## Ga(010)/TaN-terminated ε-Fe2N-structured Ta2N(−12−11) interface
ML-r2SCAN+rVV10 results
remark: this method failed a lab check
work of separation: 2.81 J/m²

## Sb(0001)/Sn-terminated 211 MAX-structured Zr2SnC(0001) interface
ML-r2SCAN+rVV10 results
remark: this method failed a lab check
work of separation: 0.79 J/m²

## Rh(001)/rock salt-structured TiN(110) interface
ML-r2SCAN+rVV10 results
remark: this method failed a lab check
work of separation: 4.13 J/m²

## Sb(0001)/V-terminated A15-structured V3Si(001) interface
ML-r2SCAN+rVV10 results
remark: this method failed a lab check
work of separation: 2.02 J/m²